Output of a DFT surrogate

[ML-DFT-r2SCAN] rhombohedral Mg16In8N13 (#155): estimated band gap = 0.00 eV
[ML-DFT-r2SCAN] trigonal RbSrBrF2 (#143): estimated band gap = 5.25 eV
[ML-DFT-r2SCAN] La2W3O12 (Cmcm): estimated band gap = 4.37 eV
[ML-DFT-r2SCAN] cubic La4AgTe3 (#221): estimated band gap = 0.00 eV